{"formula": "MgPd3Sr2", "sg": "P63/mmc", "xc": "ML-r²SCAN", "ρλ along the worst axis [×10⁻¹⁶ Ω m²]": 22.8}
{"formula": "Ga12ZnMg16", "sg": "Cm", "xc": "ML-r²SCAN", "ρλ along the worst axis [×10⁻¹⁶ Ω m²]": 23.2}
{"formula": "Sc2Co3Al9", "sg": "Cmcm", "xc": "ML-r²SCAN", "ρλ along the worst axis [×10⁻¹⁶ Ω m²]": 34.5}
{"formula": "Al4Zn3PdLa2", "sg": "P-4m2", "xc": "ML-r²SCAN", "ρλ along the worst axis [×10⁻¹⁶ Ω m²]": 19.9}
{"formula": "HgInMg2Ca", "sg": "I4mm", "xc": "ML-r²SCAN", "ρλ along the worst axis [×10⁻¹⁶ Ω m²]": 13.5}
{"formula": "GaPd4Y2Si3", "sg": "P-4m2", "xc": "ML-r²SCAN", "ρλ along the worst axis [×10⁻¹⁶ Ω m²]": 21.1}
{"formula": "Al5Cu", "sg": "P-62m", "xc": "ML-r²SCAN", "ρλ along the worst axis [×10⁻¹⁶ Ω m²]": 7.9}
{"formula": "SnCuY", "sg": "P63mc", "xc": "ML-r²SCAN", "ρλ along the worst axis [×10⁻¹⁶ Ω m²]": 131}
{"formula": "Sc6RuGa2", "sg": "P-62m", "xc": "ML-r²SCAN", "ρλ along the worst axis [×10⁻¹⁶ Ω m²]": 45.9}
{"formula": "LaPb2Pd", "sg": "Cmcm", "xc": "ML-r²SCAN", "ρλ along the worst axis [×10⁻¹⁶ Ω m²]": 30.6}
{"formula": "Ga3Cu2IrTiHf2", "sg": "Amm2", "xc": "ML-r²SCAN", "ρλ along the worst axis [×10⁻¹⁶ Ω m²]": 31.8}
{"formula": "Pb2MgLi6", "sg": "P-3m1", "xc": "ML-r²SCAN", "ρλ along the worst axis [×10⁻¹⁶ Ω m²]": 56}
{"formula": "La2SeCu", "sg": "P4mm", "xc": "ML-r²SCAN", "ρλ along the worst axis [×10⁻¹⁶ Ω m²]": 40.2}
{"formula": "Sc3Pd4Zr4", "sg": "Immm", "xc": "ML-r²SCAN", "ρλ along the worst axis [×10⁻¹⁶ Ω m²]": 33.4}
{"formula": "ordered Al0.5In0.4Ga0.1", "sg": "P4/mmm", "xc": "ML-r²SCAN", "ρλ along the worst axis [×10⁻¹⁶ Ω m²]": 8.5}
{"formula": "InZn3Sr2", "sg": "Fmmm", "xc": "ML-r²SCAN", "ρλ along the worst axis [×10⁻¹⁶ Ω m²]": 20.5}
{"formula": "Ir3PtHf4", "sg": "I4/mmm", "xc": "ML-r²SCAN", "ρλ along the worst axis [×10⁻¹⁶ Ω m²]": 14.2}
{"formula": "IrSr6Sb2", "sg": "P-62m", "xc": "ML-r2SCAN+rVV10", "ρλ along the worst axis [×10⁻¹⁶ Ω m²]": 227}
{"formula": "InPd6Sb", "sg": "P4/mmm", "xc": "ML-r²SCAN", "ρλ along the worst axis [×10⁻¹⁶ Ω m²]": 42.8}
{"formula": "LaBAl4", "sg": "Cmcm", "xc": "ML-r²SCAN", "ρλ along the worst axis [×10⁻¹⁶ Ω m²]": 29.0}
{"formula": "SrZnAl2Ge", "sg": "Imm2", "xc": "ML-r²SCAN", "ρλ along the worst axis [×10⁻¹⁶ Ω m²]": 57}
{"formula": "InSn3", "sg": "I4/mmm", "xc": "ML-r²SCAN", "ρλ along the worst axis [×10⁻¹⁶ Ω m²]": 7.9}
{"formula": "KLa3Ni11Pt2Au3", "sg": "Pm", "xc": "ML-r²SCAN", "ρλ along the worst axis [×10⁻¹⁶ Ω m²]": 43.0}
{"formula": "Ta2Mn2V4C3S7", "sg": "C2/c", "xc": "ML-r²SCAN", "ρλ along the worst axis [×10⁻¹⁶ Ω m²]": 212}